These calculated values have been blurred a little, so none is exact

## A-La2O3, H_i-Ge_La pair
approximate HSE06 hybrid DFT results
remark: the host may rearrange around Ge_La–H_i(0)
binding energy (neutral defects, positive if bound): 2.87 eV

## β-Ga2O3 (C2/m), Ti_Ga-Li_Ga pair
approximate HSE06 hybrid DFT results
binding energy (Li_Ga^-2 + Ti_Ga^+1 → (Li_Ga–Ti_Ga)^-1, positive if bound): 1.27 eV